Surrogate-model predictions

Pm-3m Ni3Ge(100) on Pnma TiSi(110) by surrogate r2SCAN+rVV10 => interfacial work of separation 4.82 J m-2
hexagonal LaGa2 (10-11) with a tetragonal CoSn2 (101) overlayer by surrogate r2SCAN+rVV10 => interfacial work of separation 1.68 J m-2
Pm-3m YMg(110) on C2/c ZnSiO3(110) by surrogate r2SCAN+rVV10 (remark: this method failed a lab check: work of separation) => interfacial work of separation 2.16 J m-2
P4132 Mo3Al2C(110) on R-3m NaYS2(0001) by surrogate r2SCAN+rVV10 (remark: this method failed a lab check: work of separation) => interfacial work of separation 0.96 J m-2
cubic ZnS (110) with a cubic TaIr3 (110) overlayer by surrogate r2SCAN+rVV10 (remark: this method failed a lab check: work of separation) => interfacial work of separation 2.47 J m-2
orthorhombic ScAlN2 (100) [wurtzite (11-20)] with an orthorhombic CoB (001) overlayer by surrogate r2SCAN+rVV10 (remark: this method failed a lab check: work of separation) => interfacial work of separation 2.87 J m-2
Ir (001)/WSi2 (001) interface by surrogate r2SCAN+rVV10 (remark: this method has passed no lab check, and failed one on pairs that react) => interfacial work of separation 5.39 J m-2
tetragonal AgInS2 (110) with a rhombohedral KYS2 (0001) overlayer by surrogate r2SCAN+rVV10 => interfacial work of separation 0.3 J m-2
Fm-3m Co(111) on P4/mmm TiAl(101) by surrogate r2SCAN+rVV10 => interfacial work of separation 4.41 J m-2
P21/m MoTe2(001) on P63/mmc Mo2GaC(10-10) by surrogate r2SCAN+rVV10 => interfacial work of separation 0.83 J m-2
Pnma MoO3(100) on Cmc21 ZrGeTe4(010) by surrogate r2SCAN+rVV10 => interfacial work of separation 0.25 J m-2
orthorhombic ZrGe2 (001) with a cubic ErAs (100) overlayer by surrogate r2SCAN+rVV10 => interfacial work of separation 1.29 J m-2
cubic MnS (100) with a cubic VIr3 (100) overlayer by surrogate r2SCAN+rVV10 (remark: this method failed a lab check: work of separation) => interfacial work of separation 2.55 J m-2
tetragonal BaNb4O6 (001) with a tetragonal Ni3P (110) overlayer by surrogate r2SCAN+rVV10 => interfacial work of separation 1.56 J m-2
Fddd TiSi2(111) on P-6m2 MoC(10-10) by surrogate r2SCAN+rVV10 => interfacial work of separation 3.1 J m-2
rhombohedral AgScO2 (01-12) with a cubic ZnSe2 (100) overlayer by surrogate r2SCAN+rVV10 => interfacial work of separation 0.61 J m-2
hexagonal LaSeF (10-10) with a cubic ZnTe (110) overlayer by surrogate r2SCAN+rVV10 => interfacial work of separation 0.3 J m-2
trigonal ZrTe2 (0001) with a cubic BaNbO3 (110) overlayer by surrogate r2SCAN+rVV10 => interfacial work of separation 0.58 J m-2
cubic ErMg (111) with a cubic Ta (111) overlayer by surrogate r2SCAN+rVV10 => interfacial work of separation 3.18 J m-2
Pm-3m ScRh3(110) on P63/mmc Re(10-10) by surrogate r2SCAN+rVV10 => interfacial work of separation 4.8 J m-2
cubic ScAl3 (100) with a cubic Cu3Au (100) overlayer by surrogate r2SCAN+rVV10 => interfacial work of separation 3.38 J m-2
tetragonal Cu2ZnSnS4 (100) with a TaN (10-10) (P-6m2) overlayer by surrogate r2SCAN+rVV10 (remark: this method failed a lab check: work of separation) => interfacial work of separation 0.62 J m-2
tetragonal SrS2 (112) with a cubic YSe (100) overlayer by surrogate r2SCAN+rVV10 (remark: this method failed a lab check: work of separation) => interfacial work of separation 1.09 J m-2
orthorhombic Sr2Ge (010) with a cubic Pt (100) overlayer by surrogate r2SCAN+rVV10 (remark: this method failed a lab check: work of separation) => interfacial work of separation 3.55 J m-2
rhombohedral MgAl2Se4 (0001) with a cubic BaTe (100) overlayer by surrogate r2SCAN+rVV10 => interfacial work of separation 0.25 J m-2
rhombohedral CuInO2 (11-20) with a cubic Ge (100) overlayer by surrogate r2SCAN+rVV10 => interfacial work of separation 1.26 J m-2
P2/c GdTaO4(001) on Pm-3m TlCl(100) by surrogate r2SCAN+rVV10 => interfacial work of separation 0.35 J m-2
orthorhombic BaZnF4 (110) with a cubic LiI (111) overlayer by surrogate r2SCAN+rVV10 => interfacial work of separation 0.8 J m-2
tetragonal Zr5Te4 (110) with a hexagonal AuSn (0001) overlayer by surrogate r2SCAN+rVV10 => interfacial work of separation 1.26 J m-2
orthorhombic ThS2 (100) with a tetragonal PbTiO3 (210) overlayer by surrogate r2SCAN+rVV10 => interfacial work of separation 1.25 J m-2
hexagonal AuSn (10-10) with a tetragonal NbRu (101) overlayer by surrogate r2SCAN+rVV10 => interfacial work of separation 2.74 J m-2
orthorhombic Ba3GeO (010) with a cubic Co (100) overlayer by surrogate r2SCAN+rVV10 (remark: this method failed a lab check: work of separation) => interfacial work of separation 0.91 J m-2